These calculated values have been blurred a little, so none is exact.

In the approximate r2SCAN+rVV10 with HSE06 band edges description of NiSi2(110) (Fm-3m) on WO3(001) (P4/nmm) (remark: this method failed a lab check: a barrier's change between two metals on one substrate), the Schottky barrier height for holes is 2.4 eV.
For the interface between HfSi and Si(110), with segregated In (remark: this method failed its lab check), approximate r2SCAN with HSE06 band edges gives the Schottky barrier height for holes as about 0.64 eV.
The value we adopt for the approximate r2SCAN with HSE06 band edges Schottky barrier height for holes of Er3Si5 on Si(110), with segregated C (remark: this method failed its lab check; 4f levels left out) is 0.70 eV.
For the interface between NiSb and 3C-SiC(100) (remark: this method failed its lab check), the Schottky barrier height for holes at the approximate r2SCAN with HSE06 band edges level of theory is about 1.26 eV.
Modelling Nb3Si2(110) (P4/mbm) on Al4CO4(110) (Cmc21) (remark: this method failed a lab check: a barrier's change between two metals on one substrate) with approximate r2SCAN+rVV10 with HSE06 band edges, one finds that the Schottky barrier height for holes is about 2.5 eV.
Approximate r2SCAN with HSE06 band edges Schottky barrier height for holes for largely disordered Al3Ti/a-HfO2, with 7 interfacial O atoms per nm² (remark: a learned potential made the glass; doubtful): 4.52 eV.
Applied to single-layer WSi2N4 in contact with Bi(01-12) (remark: this method failed a lab check: a barrier's change between two contacts, against spectra), approximate r2SCAN+rVV10 with HSE06 band edges gives the Schottky barrier height for holes as about 2.2 eV.
Within approximate r2SCAN with hybrid band edges, the valence-band offset ΔEv (hole barrier) for a-Si0.9Al0.1O1.19N0.51 on a 4H-SiC substrate (remark: a learned potential made the glass) comes to 1.8 eV.
As for Fm-3m HfN(100) on R-3m CuAlO2(01-12) (remark: this method failed a lab check: a barrier's change between two metals on one substrate), the Schottky barrier height for holes with approximate r2SCAN+rVV10 with HSE06 band edges comes out at about 2.5 eV.
The predicted Schottky barrier height for holes for the interface between Pt and AlGaSb2(001) (remark: this method failed a lab check: a barrier's change between two contacts on one III–V crystal; this method failed a lab check: a barrier's change between two nitrides or other such compounds on Si or Ge), using approximate r2SCAN with HSE06 band edges, is -0.17 eV.
